A fitted model's guesses for known or invented materials (not simulated directly).

When Pr$_3$SbO$_7$ in Cmcm, #63 is calculated with ML-r2SCAN, the effective mass (holes) is 1.80 m_e.